Estimated by a model fitted to DFT

Au(001) in contact with TiSi$_2$(001) (C54 structure) / ML-estimated r²SCAN+rVV10 (remark: this method has passed no lab check, and failed one on pairs that react) / interface separation energy 2.72 J/m2
P6222 TaGe2(10-10) on Fm-3m Pd(111) / ML-estimated r²SCAN+rVV10 / work of separation per unit area 3.94 J/m2